1. film of Ga(010) on rhombohedral perovskite-structured LaAlO3(10−14): ML-r²SCAN+rVV10 with HSE06 band edges n-type SBH 1.4 eV
2. film of Cu(001) on TiO2(100) (rutile type): ML-r²SCAN+rVV10 with HSE06 band edges n-type SBH 0.3 eV
3. film of Ni(111) on trigonal boria-structured B2O3(01−11): ML-r²SCAN+rVV10 with HSE06 band edges n-type SBH 3.4 eV
4. film of Mg(0001) on rock salt-structured SrO(001): ML-r²SCAN+rVV10 with HSE06 band edges n-type SBH 1.4 eV